Formula & Symmetry & Theory & Electronic polarisability [Å³ per formula unit] \\
\hline
Ba2HfSe4 & P21/m & ML-r²SCAN and r²SCAN+rVV10 & 32.6 \\
RbIrF5 & C2/c & ML-r²SCAN and HSE06 & 8.7 \\
Zn4MnS4Se & I-4 & ML-HSE & 29.8 \\
Mg5Ti2Mn3Ge3N12 & Pnna & ML-r²SCAN & 38.6 \\
Ba3MgSb2O9 & P63/mmc & ML-r²SCAN & 24.1 \\
BiCuO2 & C2/m & ML-HSE & 9.2 \\
CdTh(AsO4)2 & I-4m2 & ML-r²SCAN & 18.5 \\
BaCdGa2As2O10 & P-1 & ML-r²SCAN & 22.4 \\
BeGa2SiN4 & I-42m & ML-HSE & 10.4 \\
BaPtS3 & Cmcm & ML-HSE & 19.8 \\
Na2PdS2O7 & C2/c & ML-HSE & 13.5 \\
Cs2NbF6 & C2/m & ML-HSE & 11.8 \\